Ca4LuN4 (P-1); ML-DFT-r2SCAN; high-frequency dielectric constant ε∞ (r2SCAN): 6.65
MgO(100) (Fm-3m)/SrAl4O7(110) (C2/c) heterointerface; ML-r2SCAN+rVV10 with HSE06 band edges; valence band offset (MgO relative to SrAl4O7): 0.18 eV
MoS4V4 (I4/m); ML-r2SCAN+rVV10; bulk modulus K: 108 GPa
TiC(100) (Fm-3m)/CsAu(110) (Pm-3m) stack; ML-r2SCAN+rVV10 (remark: this method failed a lab check); work of separation W_sep: 0.66 J m⁻²
GaAs0.3125Sb0.6875/InAs on InP(110); ML-HSE06+SOC (remark: this method failed a lab check); conduction band offset (InAs relative to GaAs0.3125Sb0.6875): -0.69 eV
Br8ThTl3 (R-3m); ML-DFT-HSE06; estimated E_gap: 3.82 eV
ZrC5H5Cl3 (P2_1/m); ML-r2SCAN+rVV10; effective hole mass: 2.64 mₑ
CuTe on GaAs(110); ML-DFT-r2SCAN; specific interface energy γi: 0.56 J m⁻²
BBaBiS4 (C2/m); ML-r2SCAN and r2SCAN+rVV10; static dielectric constant: 22.9
Rb2PdF6 (Fm-3m), O on F's site; ML-DFT-HSE06 (remark: further charges may be stable); ε(0/+) − Ev: 0.80 eV
Ir5P3Sc2 (110) (P4/mbm); ML-DFT-r2SCAN; electron work function: 4.19 eV
Ce3Cu3Te2IBr19 (P4/m); ML-r2SCAN+rVV10; me*: 22.9 mₑ
Al(N3)3 (Pm-3m), (100) surface; ML-DFT-r2SCAN; valence band maximum below the vacuum level: 7.12 eV
Rb5S3F (P4/ncc); ML-DFT-HSE06; electronic contribution to the dielectric constant: 3.01
GaSb2Te (110) (P4/mmm); ML-r2SCAN+rVV10; electron work function: 4.44 eV
a-SiO2/a-HfO2 (oxide layer: 50% Ce + 50% Dy); ML-DFT-r2SCAN (remark: a learned potential made the glass; this method failed a lab check; the HfO2 is largely crystalline); Vth shift: -0.445 V